Calculated results with some random noise added

{"formula": "monoclinic HfO2", "case": "Sr on the Hf sublattice adjacent to the V_O defect", "xc": "approximate HSE06", "remark": "the host may rearrange around Sr_Hf–v_O(+2); a lower state of Sr_Hf–v_O(+2) may be missing; the host may rearrange around Sr_Hf(0)", "binding energy (positive if they attract) (Sr_Hf(0) + v_O(+2) → Sr_Hf–v_O(+2)) [eV]": 0.75}